# Surrogate-model predictions for possibly hypothetical materials

ML-r²SCAN+rVV10 with HSE06 band edges predicts that Co2Al9(101) on an Ag3PS4(010) substrate (remark: this method failed a lab check) has a φBp of 1.1 eV.